Q: What does ML-r2SCAN give for tetragonal Pd4Sc3Ca (space group P4/mmm)?
A: The permittivity at 633 nm (ε2) is 7.

Task: estimate the ML-HSE06 result for double perovskite TaLa2LiO6.
Answer: reflectance below the gap 0.11

Q: What does ML-r²SCAN+rVV10 give for Zr5Sc10Sb12S3 (space group I4/mcm)?
A: The lowest plasmon is 17 eV.

Task: estimate the ML-r2SCAN result for tetragonal Al2WV5 (space group P-4m2).
Answer: log moment slope with log volume 7.4